# Estimates from a network trained on simulations for real and hypothetical materials (not first-principles results)

Calculations on the TlV–a-SiO2 interface with ML-r2SCAN meta-GGA (remark: a learned potential made the glass) yield a W_sep (unrelaxed) of 0.1 J m-2.

Calculations on Si3Mo on amorphous ZrO2 with ML-r2SCAN meta-GGA (remark: a learned potential made the glass) yield a W_sep (unrelaxed) of 1.7 J m-2.

Calculations on the Mo3Be–a-HfO2 interface with ML-r2SCAN meta-GGA (remark: a learned potential made the glass) yield a W_sep (unrelaxed) of 2.8 J m-2.

Calculations on largely disordered Tc3Pb on amorphous Al2O3 with ML-r2SCAN meta-GGA (remark: a learned potential made the glass) yield a W_sep (unrelaxed) of 0.8 J m-2.

Calculations on the crystalline IrPd–a-ZrO2 interface, interfacial oxygen 4.5 nm⁻² with ML-r2SCAN meta-GGA (remark: a learned potential made the glass) yield a W_sep (unrelaxed) of 2.0 J m-2.

With ML-r2SCAN meta-GGA, we obtain for the Ca3Zn–a-Al2O3 interface (remark: a learned potential made the glass) a W_sep (unrelaxed) of 2.8 J m-2.

With ML-r2SCAN meta-GGA, we obtain for the Hf3Ca–a-Al2O3 interface (remark: a learned potential made the glass) a W_sep (unrelaxed) of 2.8 J m-2.

With ML-r2SCAN meta-GGA, we obtain for the YTa–a-HfO2 interface (remark: a learned potential made the glass) a W_sep (unrelaxed) of 3.4 J m-2.